Predictions of a model fitted to DFT for materials that may not exist

Calculations on Ce10Sb4O3 (space group I4/mmm) with ML-DFT (r2SCAN) yield a formation energy with spin-orbit coupling of -1.7 eV/atom.